Surrogate-model predictions

Calculations on Fm-3m Co2FeAl(110) on Fm-3m Pt(100) with ML-predicted r2SCAN+rVV10 yield a work of interfacial separation of 4.83 J/m^2. Calculations on a fcc Rh(100)/rhombohedral RbErS$_{2}$(10-11) junction with ML-predicted r2SCAN+rVV10 (remark: this method failed a lab check: work of separation) yield a work of interfacial separation of 1.48 J/m^2. Calculations on a tetragonal CoGa$_{3}$(001)/hexagonal WS$_{2}$(0001) junction with ML-predicted r2SCAN+rVV10 (remark: this method failed a lab check: work of separation) yield a work of interfacial separation of 0.76 J/m^2. With ML-predicted r2SCAN+rVV10, we obtain for a hexagonal CrSb(10-10)/cubic Ir(110) junction a work of interfacial separation of 3.72 J/m^2. With ML-predicted r2SCAN+rVV10, we obtain for an orthorhombic YSi(001)/monoclinic CoGe(110) junction a work of interfacial separation of 2.66 J/m^2. Calculations on Mo(110) in contact with MnP-structured IrSi(011) with ML-predicted r2SCAN+rVV10 (remark: this method has passed no lab check, and failed one on pairs that react) yield a work of separation (WoS) of 4.19 J/m^2. With ML-predicted r2SCAN+rVV10, we obtain for I4/mmm MoSi2(001) on P63/mmc Zr(10-10) a work of interfacial separation of 4.33 J/m^2. Calculations on Sr(001) in contact with B-ended aluminium diboride-structured MgB$_{2}$(0001) with ML-predicted r2SCAN+rVV10 (remark: this method has passed no lab check, and failed one on pairs that react) yield a work of separation (WoS) of 2.74 J/m^2.